Values estimated by a neural network for possibly hypothetical materials (not simulated directly).

Calculations on La3Dy2Sc2GaP8 (C2) with ML-r2SCAN yield a shear modulus of 53 GPa. Calculations on a (100) slab of Pb$_2$MgMoO$_6$ (Fm$\bar{3}$m) with an ML model of the study of adsorption in HSE06+D4 (starting from r²SCAN's structures) yield an adsorption energy of OH by HSE06+D4 of 1.24 eV. With ML-DD-r²SCANH with spin-orbit coupling, we obtain for SnP2O7 (P-1) an estimated band gap of 8.81 eV. With ML-r²SCAN+rVV10, we obtain for Ba5In2Se8 (Cmcm) an energy of formation of -1.84 eV/atom. Calculations on the Al$_{0.3125}$In$_{0.6875}$As–Al$_{0.25}$Ga$_{0.75}$As$_{0.75}$Sb$_{0.25}$ heterointerface, coherently strained to (001)-oriented GaAs with ML-HSE06+SOC (remark: this method failed a lab check) yield a hole barrier from the first layer into the second of -0.19 eV. Calculations on Li$_{Be}$ in Be$_3$MoN$_4$ (Pmn2$_1$) with ML-HSE06 (remark: further charges may be stable) yield a transition level above valence band (+1/0) of 0.27 eV. With ML-r²SCAN+rVV10, we obtain for the Re (10$\bar{1}$0)/1L-Sb$_2$Te$_3$ contact a unrelaxed work of separation of 3.46 J/m². Calculations on amorphous 41.8In$_2$O$_3$–32.6ZnO–25.5MgO (mol%) with ML-r²SCAN+rVV10 (remark: a learned potential made the glass) yield a density of 6.11 g/cm³. With ML-r2SCAN, we obtain for Sc6TaTiAg7Au5 (#1) an energy of formation of -0.41 eV/atom. With ML-GW (G₀W₀@r²SCAN), we obtain for CsLiSi$_2$O$_5$ (P2$_1$) an estimated band gap of 8.24 eV. With ML-r2SCAN, we obtain for neutral v$_{Te}$ in Ba$_4$Li$_4$Zr$_3$Si$_2$Te$_9$ (I4/mmm) (under tellurium-rich conditions) a defect formation energy of 3.42 eV. With ML-r2SCAN, we obtain for a (110) slab of barium aluminum niobate (Ba$_2$AlNbO$_6$) (Fm$\bar{3}$m) a surface energy of 1.27 J/m2.